Surrogate-model predictions

crystal, theory, remark, interfacial work of separation [J m⁻²]
DyH₂(111)/CuInTe₂(001), ML-r2SCAN+rVV10, this method failed a lab check: work of separation, 1.2
Os(0001)–Pd₂Si(0001) interface, ML-r2SCAN+rVV10, "this method has passed no lab check, and failed one on pairs that react", 3.83
P6/mmm SrAg5(10-10) on P42/mnm TaO2(110), ML-r2SCAN+rVV10, -, 1.49
Pb(111) on LiAlO2(100) (γ-LiAlO2 structure), ML-r2SCAN+rVV10, this method failed a lab check: a work of adhesion's change between two substrates, 0.35
ZrTe(112̄0)/RuSb₂(010), ML-r2SCAN+rVV10, this method failed a lab check: work of separation, 1.33
TbMg(100)/LaS(100), ML-r2SCAN+rVV10, -, 1.31
Mg(0001)–NbC(110) interface, ML-r2SCAN+rVV10, "this method has passed no lab check, and failed one on pairs that react", 2.84
Ru₂B₃(101̄1)/NbRuSb(100), ML-r2SCAN+rVV10, this method failed a lab check: work of separation, 3.19
F-43m NiMnSb(100) on Im-3m K(100), ML-r2SCAN+rVV10, -, 1.17
NaYS₂(101̄4)/ZnGa₂O₄(110), ML-r2SCAN+rVV10, -, 1.17
CoGe₂(201)/NiAl(110), ML-r2SCAN+rVV10, -, 3.02
Zr₃Si(110)/LaCuO₃(101̄4), ML-r2SCAN+rVV10, -, 6.72